Surrogate-model predictions

Compound; System; Functional; Remark; Ε(-1/-2) measured down from the conduction band edge [eV]
monoclinic HfO2; single Sc atom replacing Hf adjacent to a single Re atom replacing Hf; ML-estimated HSE06; shallow levels aren't counted; 0.64